Calculated results with some random noise added

We ran approximate HSE06 on N on O's site next to Sr on Hf's site in monoclinic HfO2 (space group P21/c) (remark: the host may rearrange around N_O(+3); the host may rearrange around Sr_Hf(0)) and found that its binding energy (positive if they attract) (N_O(+3) + Sr_Hf(0) → N_O–Sr_Hf(+3)) is 2.55 eV.
We ran approximate HSE06 on a complex of substitutional arsenic on the silicon sublattice and a F_C substitution in 4H-SiC and found that its binding energy for As_Si(+1) + F_C(-1) → As_Si–F_C(0) is 2.5 eV.
When La substituting for Zr with substitutional W on the Hf site as its nearest neighbour in HfZrO4 (space group Pc) (an ordered alloy) is calculated with approximate HSE06, the fixed-charge binding energy for La_Zr(-1) + W_Hf(-1) → La_Zr–W_Hf(-2) is 0.28 eV.